Calculated results with some random noise added

formula & symmetry & system & theory & remark & result \\
\hline
wurtzite ZnO & P63mc & N_O substitutional defect and Cu substituting for Zn on neighbouring sites & approximate HSE06 & the host may rearrange around N_O(+3) & binding energy of the +3 complex 1 eV \\
monoclinic HfO2 & - & nitrogen on the oxygen site paired with yttrium replacing a hafnium atom & approximate HSE06 & the host may rearrange around N_O–Y_Hf(+2) & +3/+2 ionization level above the VBM 1.08 eV \\
wurtzite AlN & - & nearest-neighbour pair of Zn at a site normally held by Al and the Y_Al substitutional defect & approximate HSE06 & - & binding energy evaluated at the valence band's top 0.3 eV \\
Y2O3 & - & Ge_i carrying total charge 0, bixbyite & approximate HSE06 & - & kinetic barrier to long-range diffusion (in all three dimensions) 0.8 eV \\